Output of a DFT surrogate for materials that may not exist:

We ran ML-r²SCAN+rVV10 with HSE06 band edges on R-3m PdCoO2(01-12) on P21/c TaON(100) (remark: this method failed a lab check) and found that its electron barrier is 0.69 eV.
We ran ML-r²SCAN+rVV10 with HSE06 band edges on cubic HfIr$_{3}$ (110) deposited on tetragonal BaZrN$_{2}$ (001) (remark: this method failed a lab check) and found that its electron barrier is 0.16 eV.
When tetragonal TaNi$_{2}$ (001) deposited on tetragonal ZrO$_{2}$ (101) is calculated with ML-r²SCAN+rVV10 with HSE06 band edges (remark: this method failed a lab check), the electron barrier is 1.76 eV.
We ran ML-r²SCAN+rVV10 with HSE06 band edges on tetragonal CoPt (001) deposited on cubic Bi$_{4}$Si$_{3}$O$_{12}$ (110) (remark: this method failed a lab check) and found that its electron barrier is 2.16 eV.
We ran ML-r²SCAN+rVV10 with HSE06 band edges on Fd-3m LaRu2(110) on P63mc BeO(10-10) (remark: this method failed a lab check) and found that its electron barrier is 4.80 eV.
When cubic Ir (111) deposited on orthorhombic CaNb$_{2}$O$_{4}$ (010) is calculated with ML-r²SCAN+rVV10 with HSE06 band edges (remark: this method failed a lab check), the electron barrier is 2.05 eV.
We ran ML-r²SCAN+rVV10 with HSE06 band edges on cubic TiN (100) deposited on monoclinic MgMoO$_{4}$ (110) (remark: this method failed a lab check) and found that its electron barrier is 0.54 eV.
We ran ML-r²SCAN+rVV10 with HSE06 band edges on cubic Fe$_{3}$Al (111) deposited on NiAgSb (0001) [P6$_{3}$/mmc] (remark: this method failed a lab check) and found that its electron barrier is 0.22 eV.
We ran ML-r²SCAN+rVV10 with HSE06 band edges on rhombohedral Pt$_{3}$Te$_{4}$ (0001) deposited on orthorhombic Mg$_{2}$SiO$_{4}$ (100) (remark: this method failed a lab check) and found that its electron barrier is 4.73 eV.
When trigonal PtTe$_{2}$ (0001) deposited on cubic BaO (100) is calculated with ML-r²SCAN+rVV10 with HSE06 band edges (remark: this method failed a lab check), the electron barrier is 2.37 eV.
We ran ML-r²SCAN+rVV10 with HSE06 band edges on I4/mmm TiAl3(112) on P42/mnm TiO2(100) (remark: this method failed a lab check) and found that its electron barrier is 0.53 eV.
We ran ML-r²SCAN+rVV10 with HSE06 band edges on cubic Pd$_{3}$Sn (110) deposited on cubic HfO$_{2}$ (111) (remark: this method failed a lab check) and found that its electron barrier is 2.05 eV.
We ran ML-r²SCAN+rVV10 with HSE06 band edges on P63/mmc Be(10-10) on R3m CsGeI3(11-20) (remark: this method failed a lab check) and found that its electron barrier is 0.55 eV.
When orthorhombic RuB$_{2}$ (001) deposited on cubic Si (111) is calculated with ML-r²SCAN+rVV10 with HSE06 band edges (remark: this method failed a lab check), the electron barrier is 0.57 eV.
We ran ML-r²SCAN+rVV10 with HSE06 band edges on Pm-3m ScAl3(100) on C2/m Ga4GeO8(001) (remark: this method failed a lab check) and found that its electron barrier is 0.34 eV.
When cubic HoTl (110) deposited on orthorhombic LaBO$_{3}$ (011) is calculated with ML-r²SCAN+rVV10 with HSE06 band edges (remark: this method failed a lab check; 4f levels left out), the electron barrier is 1.46 eV.
We ran ML-r²SCAN+rVV10 with HSE06 band edges on trigonal V$_{6}$C$_{5}$ (0001) deposited on orthorhombic ScAlO$_{3}$ (110) (remark: this method failed a lab check) and found that its electron barrier is 2.64 eV.
We ran ML-r²SCAN+rVV10 with HSE06 band edges on orthorhombic CoGe$_{2}$ (110) deposited on tetragonal BaS$_{3}$ (001) (remark: this method failed a lab check) and found that its electron barrier is 0.96 eV.
We ran ML-r²SCAN+rVV10 with HSE06 band edges on cubic SrTl (110) deposited on tetragonal ZrO$_{2}$ (001) (remark: this method failed a lab check) and found that its electron barrier is 0.86 eV.
When cubic LiGa (111) deposited on monoclinic La$_{2}$SiO$_{5}$ (100) is calculated with ML-r²SCAN+rVV10 with HSE06 band edges (remark: this method failed a lab check), the electron barrier is 1.98 eV.
When trigonal Ta$_{2}$C (01$\bar{1}$1) deposited on tetragonal AlInP$_{2}$ (112) [zincblende (110)] is calculated with ML-r²SCAN+rVV10 with HSE06 band edges (remark: this method failed a lab check), the electron barrier is 0.72 eV.
We ran ML-r²SCAN+rVV10 with HSE06 band edges on Fm-3m PtIn2(110) on P4/nmm Bi2OS2(001) (remark: this method failed a lab check) and found that its electron barrier is -0.31 eV.
We ran ML-r²SCAN+rVV10 with HSE06 band edges on cubic BaMoO$_{3}$ (111) deposited on rhombohedral NiTiO$_{3}$ (0001) (remark: this method failed a lab check) and found that its electron barrier is 0.70 eV.
We ran ML-r²SCAN+rVV10 with HSE06 band edges on cubic YB$_{6}$ (110) deposited on orthorhombic PtO$_{2}$ (110) (remark: this method failed a lab check) and found that its electron barrier is 1.03 eV.